Rough figures, taken from calculations and perturbed at random.

Estimated shift of the electron barrier for In for Ge in plane 2 (site 3, with 2 Ge and 2 Si as neighbours) at a contact of amorphous Ti0.50(Si,Ge)0.50 on Si0.5Ge0.5, sample 9 (approximate r2SCAN (Ansatz, unrelaxed, spin orbit: False)): 0.43 eV.
This section concerns Sn for Si in the film (site 2, with 5 Zr and 1 Si as neighbours) at a contact of amorphous Zr0.50Si0.50 on Si, sample 2, whose shift of the electron barrier in approximate r2SCAN (VASP, relaxed, spin orbit: False) is -0.09 eV.
[approximate r2SCAN (Ansatz, on VASP's structure)] The shift of the electron barrier for As_Si in the film at the a-Ti0.50Si0.50/Si interface (sample 11, site 7, neighbors: 5 Ti, 3 Si) is about 0.02 eV.
Here the shift of the electron barrier for a-Ti0.50Si0.50/Si (contact sample 10, dopant: B_Si, plane 2, site 2, NN: 4 Si) is given by approximate r2SCAN (Ansatz, unrelaxed, k points: 4) as about 0.38 eV.
Turning to Sn_Si in the film at the a-Ti0.62Si0.38/Si interface (sample 2, site 8, neighbors: 8 Ti, 1 Si), the approximate r2SCAN (VASP, relaxed, force limit: 0.01, spin orbit: False) shift of the electron barrier amounts to about 0.04 eV.
Approximate r2SCAN (Ansatz, on VASP's structure, spin orbit: False) predicts the shift of the electron barrier for In for Si in plane 1 (site 1, with 3 Ti, 2 Ge and 1 Si as neighbours) at a contact of amorphous Ti0.62(Si,Ge)0.38 on Si0.5Ge0.5, sample 3 to be about 0.17 eV.
The entry for S for Si in the film (site 11, with 7 Ti and 2 Si as neighbours) at a contact of amorphous Ti0.50Si0.50 on Si, sample 7 records the approximate HSE06 + SOC shift of the electron barrier as about 0.01 eV.
